These calculated values have been blurred a little, so none is exact

approximate HSE06 run on cubic BN, substitutional S on the N sublattice next to a S_N substitution finished: binding energy associated with S_N(+1) + S_N(+1) → S_N–S_N(+2) = -0.78 eV
approximate HSE06 run on sapphire (Al2O3), Mg substituting for Al in the first coordination shell of La occupying one Al site finished: binding energy (positive if they attract) (La_Al(+1) + Mg_Al(-1) → La_Al–Mg_Al(0)) = 0.94 eV
approximate HSE06 run on wurtzite GaN, Be occupying one Ga site in the first coordination shell of Mg on the Ga sublattice finished: binding energy with the Fermi level at mid-gap = -0.28 eV
approximate HSE06 run on beta-Si3N4 (space group P63/m), nearest-neighbor pair of substitutional C on the Si sublattice and C at a Si site finished: energy lowering upon pairing, C_Si(-2) + C_Si(0) → C_Si–C_Si(-2) = 2.14 eV
approximate HSE06 run on diamond cubic Si (space group Fd-3m), one B atom in place of a host Si atom in the first coordination shell of substitutional Au on the Si site finished: binding energy (positive if they attract) (Au_Si(+1) + B_Si(-1) → Au_Si–B_Si(0)) = 0.44 eV
approximate HSE06 run on α-quartz SiO2, C_Si-Sn_Si pair finished: binding energy (positive if they attract) (C_Si(0) + Sn_Si(0) → C_Si–Sn_Si(0)) = 0.48 eV
approximate HSE06 run on HfZrO4 (space group Pc), V_O-H_i complex, an ordered alloy (remark: the atom fills the vacancy) finished: binding energy (positive if they attract) (v_O(0) + H_i(+1) → v_O–H_i(+1)) = 3.31 eV
approximate HSE06 run on monoclinic HfO2, first-neighbour pair formed by Ba substituting for Hf and Si substituting for Hf (remark: the host may rearrange around Ba_Hf–Si_Hf(0); the host may rearrange around Ba_Hf(0)) finished: pair binding energy at total charge 0 = 2.26 eV
approximate HSE06 run on 4H-SiC, Be at a Si site paired with Sc at a Si site (remark: Be_Si–Sc_Si can rearrange into a lower defect) finished: reaction energy gain for Be_Si(-1) + Sc_Si(-1) → Be_Si–Sc_Si(-2) = -0.19 eV
approximate HSE06 run on wurtzite AlN, nearest-neighbor pair of an extra, interstitial H atom and Ga replacing an Al atom finished: binding energy (attraction positive) for Ga_Al(0) + H_i(-1) → Ga_Al–H_i(-1) = 0.31 eV
approximate HSE06 run on zinc-blende InP, nearest-neighbor pair of the In vacancy and Se on the P site (remark: Se_P–v_In can rearrange into a lower defect; v_In can rearrange into a lower defect) finished: pair binding energy at total charge -2 = 2.09 eV
approximate HSE06 run on diamond-cubic Ge (space group Fd-3m), V_Ge-V_Ge complex (remark: v_Ge–v_Ge(0) may not be converged) finished: neutral binding energy = 1.93 eV
approximate HSE06 run on cubic GaAs, N_As-Sn_Ga pair finished: E_B (neutral) = 0.06 eV